We used a machine-learned model to estimate what the named method would give for every value below; these are not calculations or measurements. Some random noise has been added.

System: Mo(110) on ScPO4(100) with O at 3.9 atoms per nm² between them (remark: not checked against measurements); functional: ML-predicted r2SCAN meta-GGA; relaxed separation work: 0.81 J/m^2.
The ML-predicted r2SCAN+rVV10 functional places the work of separation (relaxed separated slabs minus the joined interface, per unit area, with the impurity on its preferred side) for a layer of Au(001) on a substrate of TaN-terminated Ta2N(10-11) with 4.9 atoms/nm² of Mg sandwiched between them (remark: this method has passed no lab check, and failed one on pairs that react) at about 2.7 J/m^2.
With exchange and correlation described by ML-predicted r2SCAN meta-GGA, the relaxed work of separation (cost per unit area of detaching the film, with the impurity on the more favourable face) for a film of Rh(111) on tetragonal zirconia-structured HfO2(001) with 9.2 atoms/nm² of N at the interface (remark: not checked against measurements) is 0.1 J/m^2.
With the ML-predicted r2SCAN+rVV10 functional, the relaxed work of separation (cost per unit area of detaching the film, with the impurity on the more favourable face) for the interface between Cu(111) and N-terminated tungsten carbide-structured TaN(0001) containing 7.7e14 H atoms per square centimetre (remark: this method has passed no lab check, and failed one on pairs that react) works out to 0.89 J/m^2.
[ML-predicted r2SCAN+rVV10] The relaxed work of separation (cost per unit area of detaching the film, with the impurity on the more favourable face) for RuAl(110) on NiGe(011) with B at a coverage of 0.55 ML between them (remark: this method has passed no lab check, and failed one on pairs that react) is 3.13 J/m^2.
As for the interface between Nb(110) and Ta2C(01-11) containing 13.8 atoms of Mn per square nanometre (remark: not checked against measurements), the relaxed work of separation with ML-predicted r2SCAN meta-GGA comes out at 5.0 J/m^2.
With exchange and correlation described by ML-predicted r2SCAN+rVV10, the work of separation for a film of Na(110) on SnO(001) with an amount of B equivalent to 1.44 ML at the interface (remark: this method failed a lab check: a work of adhesion's change between two substrates) is about 0.2 J/m^2.
